Estimates for ideal, clean interfaces

We ran ML-predicted r²SCAN+rVV10 on cubic VN (100) covered by orthorhombic Ir₃Si₄ (100) and found that its work of separation is 2 J/m².
We ran ML-predicted r²SCAN+rVV10 on P-4m2 InGaSb2(001) [zincblende (100)] on F-43m InSb(100) and found that its work of separation is 1.6 J/m².
We ran ML-predicted r²SCAN+rVV10 on tetragonal SnO (001) covered by rhombohedral NaYS₂ (101̄4) and found that its work of separation is 0.5 J/m².
When tetragonal CuMnAs (001) covered by TaN (101̄1) [P6̄2m] is calculated with ML-predicted r²SCAN+rVV10, the work of separation is 2.7 J/m².
When Pnma PdSi(011) on I4/mmm SrGa4(103) is calculated with ML-predicted r²SCAN+rVV10, the work of separation is 1.9 J/m².
We ran ML-predicted r²SCAN+rVV10 on P-6m2 NbN(10-10) on F-43m GaSb(111)A (remark: this method failed a lab check: work of separation) and found that its work of separation is 0.8 J/m².
We ran ML-predicted r²SCAN+rVV10 on bcc Mo (110) covered by antifluorite Rh₂P (111) and found that its work of separation is 3.8 J/m².
When cubic ZrO₂ (111) covered by bcc Ta (110) is calculated with ML-predicted r²SCAN+rVV10 (remark: this method failed a lab check: work of separation), the work of separation is 2.2 J/m².
We ran ML-predicted r²SCAN+rVV10 on Fm-3m RbI(100) on Fm-3m LiBr(100) and found that its work of separation is 0.2 J/m².
We ran ML-predicted r²SCAN+rVV10 on cubic Li₂S (111) covered by A-type Nd₂O₃ (0001) and found that its work of separation is 1.4 J/m².
We ran ML-predicted r²SCAN+rVV10 on cubic KTaO₃ (110) covered by fcc Ag (100) (remark: this method failed a lab check: work of separation) and found that its work of separation is 0.8 J/m².
When tetragonal BaTiO₃ (110) covered by tetragonal Bi₂O₂Te (103) is calculated with ML-predicted r²SCAN+rVV10, the work of separation is 1.1 J/m².
When R3c BiAlO3(11-20) on P63mc AlN(11-20) is calculated with ML-predicted r²SCAN+rVV10, the work of separation is 2.8 J/m².
When hexagonal NiAs (101̄1) covered by AlB2-type ThNi₂ (0001) is calculated with ML-predicted r²SCAN+rVV10, the work of separation is 3.4 J/m².
We ran ML-predicted r²SCAN+rVV10 on oP₁₀-CrB₄ (101) covered by cubic TmMg (110) and found that its work of separation is 3.4 J/m².
We ran ML-predicted r²SCAN+rVV10 on monoclinic Nb₂O₅ (100) covered by L10 MnPt (101) (remark: this method failed a lab check: work of separation) and found that its work of separation is 1.4 J/m².
We ran ML-predicted r²SCAN+rVV10 on columbite CaNb₂O₆ (010) covered by bcc Cs (110) (remark: this method failed a lab check: work of separation) and found that its work of separation is 0.9 J/m².
We ran ML-predicted r²SCAN+rVV10 on I41md NbP(001) on P-3m1 NiTe2(0001) and found that its work of separation is 2.7 J/m².
When P21212 Pd7Se4(110) on Pmmn RuB2(110) is calculated with ML-predicted r²SCAN+rVV10, the work of separation is 2.7 J/m².
When orthorhombic ZnSb (010) covered by orthorhombic NbB (010) is calculated with ML-predicted r²SCAN+rVV10 (remark: this method failed a lab check: work of separation), the work of separation is 2.7 J/m².
When the Ag (001)/PtSi (011) interface is calculated with ML-predicted r²SCAN+rVV10 (remark: this method has passed no lab check, and failed one on pairs that react), the work of separation is 2.2 J/m².
When Pnma ZrPtGe(001) on Pm-3n V3Si(100) is calculated with ML-predicted r²SCAN+rVV10, the work of separation is 3.9 J/m².
We ran ML-predicted r²SCAN+rVV10 on cubic TiRu (100) covered by bcc Nb (110) and found that its work of separation is 4.8 J/m².
When tetragonal TiAl₃ (112) covered by tetragonal Hf₂Si (101) is calculated with ML-predicted r²SCAN+rVV10, the work of separation is 3.1 J/m².